Estimates from a network trained on simulations for materials that may not exist (not first-principles results).

Ba<sub>2</sub>SrPuO<sub>6</sub> [P2<sub>1</sub>/c]
functional: ML-r2SCAN+U
hole density of states mass: 10 m_e

Cu<sub>3</sub>CdCl<sub>8</sub> [P-42m]
functional: ML-r2SCAN+rVV10
hole density of states mass: 7 m_e

KCsAuBi [Pm]
functional: ML-r2SCAN+rVV10
hole density of states mass: 2.3 m_e

Rb<sub>2</sub>NaRuO<sub>4</sub> [P-1]
functional: ML-r2SCAN+U
hole density of states mass: 16 m_e